Rough figures, taken from calculations and perturbed at random.

Based on approximate r2SCAN+rVV10 with HSE06 band edges, the hole barrier from the lower sheet into the upper for a bilayer with W0.75Mo0.25Te2 on top of GaSe (remark: this method failed a lab check: barrier for holes) is estimated at -1.42 eV.
The table lists the approximate r2SCAN+rVV10 with HSE06 band edges hole barrier from the lower sheet into the upper for a bilayer with ZrNCl on top of In2Se3-oct (remark: this method failed a lab check: barrier for holes) as about 0.2 eV.
For a bilayer with WSeS on top of W0.5Mo0.5Se2 (remark: this method failed a lab check: barrier for holes), the hole barrier from the lower sheet into the upper at the approximate r2SCAN+rVV10 with HSE06 band edges level of theory is about 0.11 eV.
The hole barrier from the lower sheet into the upper for a bilayer with W0.75Mo0.25Te2 on top of WSeS (remark: this method failed a lab check: barrier for holes), according to approximate r2SCAN+rVV10 with HSE06 band edges, is about -1.4 eV.
[approximate r2SCAN+rVV10 with HSE06 band edges] The hole barrier from the lower sheet into the upper for a bilayer with PtTe2 on top of W0.25Mo0.75S2 (remark: this method failed a lab check: barrier for holes) is -1.95 eV.
What does approximate r2SCAN+rVV10 with HSE06 band edges give for the hole barrier from the lower sheet into the upper of a bilayer with WS2 on top of MoTe2 (remark: this method failed a lab check: barrier for holes)? 0.92 eV.
The approximate r2SCAN+rVV10 with HSE06 band edges functional places the hole barrier from the lower sheet into the upper for a bilayer with LaOBr on top of GeS (remark: this method failed a lab check: barrier for holes) at about 2.54 eV.
Within the approximate r2SCAN+rVV10 with HSE06 band edges approximation, the hole barrier from the lower sheet into the upper for In2Se3-tet on CdI2 (remark: this method failed a lab check: barrier for holes) takes the value about -1.41 eV.
Next is a bilayer with LaOCl on top of CaI2 (remark: this method failed a lab check: barrier for holes), where approximate r2SCAN+rVV10 with HSE06 band edges puts the hole barrier from the lower sheet into the upper at 1.3 eV.
According to approximate r2SCAN+rVV10 with HSE06 band edges, the hole barrier from the lower sheet into the upper for LaOCl on WSeS (remark: this method failed a lab check: barrier for holes) equals about 2.00 eV.
Q: What is the approximate r2SCAN+rVV10 with HSE06 band edges hole barrier from the lower sheet into the upper for a bilayer with SrFI on top of W0.5Mo0.5S2 (remark: this method failed a lab check: barrier for holes)? A: 1.23 eV.
Using approximate r2SCAN+rVV10 with HSE06 band edges, we find that the hole barrier from the lower sheet into the upper for MoTe2 on In2Se3-tet (remark: this method failed a lab check: barrier for holes) is about 0.04 eV.
If approximate r2SCAN+rVV10 with HSE06 band edges is used for a bilayer with BiOCl on top of PbI2 (remark: this method failed a lab check: barrier for holes), the resulting hole barrier from the lower sheet into the upper is about 1.85 eV.
